InTe (R3m), substitutional nitrogen on the tellurium site (NTe) / ML-r2SCAN+rVV10 with HSE06 band edges (remark: further charges may be stable) / transition level above valence band (0/-1) 0.05 eV
SnO(001)/hexagonal MoTe<sub>2</sub>(0001) / ML-r2SCAN+rVV10 (remark: this method failed a lab check) / work of separation 0.29 J/m²
B<sub>3</sub>NaO<sub>7</sub>Si (P2<sub>1</sub>) / ML-r2SCAN / static dielectric constant 5.58
amorphous Nb0.9B0.1O2.4 on 4H-SiC / ML-r2SCAN with hybrid band edges (remark: a learned potential made the glass; this method failed a lab check) / electron barrier -0.16 eV
glassy SiN<sub>0.923</sub> (2.426 g/cm3) / ML-r2SCAN+rVV10 (remark: a learned potential made the glass) / formation energy -0.75 eV/atom
glassy silicon yttrium titanium oxide (Y/(Si+Y+Ti) = 0.15, Ti/(Si+Y+Ti) = 0.14) / an ML model of a learned potential / density 2.75 g/cm³
Ac<sub>2</sub>AgLaLi<sub>2</sub>O<sub>6</sub> (Cc), evaluated at temperature T = 300 K / ML-r2SCAN+rVV10 / isotopically pure lattice thermal conductivity 1.70 W/(m K)
(001) Ag<sub>2</sub>GeSe<sub>4</sub>Si surface (I-42m), from the bulk band edges / ML-r2SCAN+rVV10 / ionization potential 4.73 eV
NaTa<sub>0.5</sub>Sb<sub>0.5</sub>O<sub>3</sub>–NaSbO<sub>3</sub> heterointerface on LaScO<sub>3</sub>(001) / an ML model of a dielectric-dependent hybrid+SOC (remark: this method failed a lab check) / electron barrier from the first layer into the second -1.97 eV
Li3VSe4 (P-43m), Sb on Se's site / ML-r2SCAN with HSE06 band edges (remark: further charges may be stable) / transition level above valence band (0/-1) 1.61 eV
HInRaSn (P3m1) / ML-r2SCAN+rVV10 / hole mass 0.263 m_e
CaRuO3 (Pnma) / ML-r2SCAN / mean linear thermal expansion at 300 K 7.8 ppm/K
(10-1) Nb<sub>3</sub>NdO<sub>9</sub> surface (P2<sub>1</sub>/m) / ML-r2SCAN (remark: 4f levels left out) / ionization potential 6.55 eV
TiW(110) [bcc (110)]/Ba<sub>3</sub>P<sub>2</sub>O<sub>8</sub>(0001) / ML-r2SCAN+rVV10 (remark: this method failed a lab check) / work of separation 0.62 J/m²
RhSi(110) deposited on Ag<sub>3</sub>AsSe<sub>3</sub>(11-20) / ML-r2SCAN+rVV10 with HSE06 band edges (remark: this method failed a lab check) / electron barrier 0.99 eV
CaAu3Ge7 (R-3c) / ML-r2SCAN / bulk modulus 83 GPa